Surrogate-model predictions

ferroelectric orthorhombic HfO₂, defect pair of Zr incorporated on the Hf sublattice and Be incorporated on the Hf sublattice by ML-estimated HSE06 => binding energy (positive if they attract) (Be_Hf(-2) + Zr_Hf(0) → Be_Hf–Zr_Hf(-2)) 0.12 eV
AlN, defect pair of the Be interstitial and Hf incorporated on the Al sublattice by estimated HSE06 => binding energy (positive if they attract) (Hf_Al(+1) + Be_i(+2) → Hf_Al–Be_i(+3)) -1.05 eV